Estimated by a model fitted to DFT

Calculations on P63/mmc AuSn(10-10) on P4/mbm Hf3Si2(100) with ML-estimated r²SCAN+rVV10 yield a work of separation of 2.68 J/m2.
Calculations on P21/m TiS3(10-1) on Pm-3m CsBr(110) with ML-estimated r²SCAN+rVV10 yield a work of separation of 0.28 J/m2.
Calculations on indium(101) [I4/mmm]/V3B2(201) [P4/mbm] with ML-estimated r²SCAN+rVV10 yield a work of separation of 2.37 J/m2.
With ML-estimated r²SCAN+rVV10, we obtain for P-3m1 Ti2O(10-10) on P63mc Ru7B3(0001) a work of separation of 6.09 J/m2.
With ML-estimated r²SCAN+rVV10, we obtain for PrMg2(110) [Fd-3m]/LuRh2(100) [Fd-3m] a work of separation of 3.37 J/m2.
Calculations on Pd3Te2(110) [Cmcm]/Ni3Sn4(100) [C2/m] with ML-estimated r²SCAN+rVV10 yield a work of separation of 2.49 J/m2.
Calculations on LiPd(0001) [P-6m2]/dizirconium silicide (101) [I4/mcm] with ML-estimated r²SCAN+rVV10 yield a work of separation of 3.49 J/m2.
With ML-estimated r²SCAN+rVV10, we obtain for alumina(0001) (corundum type) covered by scandium(0001) (remark: this method failed a lab check: a work of adhesion's change between two substrates) a work of separation of 2.36 J/m2.
With ML-estimated r²SCAN+rVV10, we obtain for Rb2HgO2(001) [I4/mmm]/cadmium sulfide (10-10) [P63mc] a work of separation of 0.28 J/m2.
With ML-estimated r²SCAN+rVV10, we obtain for neodymium scandate (001) [Pnma]/copper gallium sulfide (101) [I-42d] a work of separation of 1.17 J/m2.
With ML-estimated r²SCAN+rVV10, we obtain for lithium(111) [Im-3m]/sodium phosphide (0001) [P63/mmc] (remark: this method failed a lab check: work of separation) a work of separation of 0.93 J/m2.
Calculations on molybdenum digermanide (101) [Pnma]/V3Ge(100) [Pm-3n] with ML-estimated r²SCAN+rVV10 yield a work of separation of 3.75 J/m2.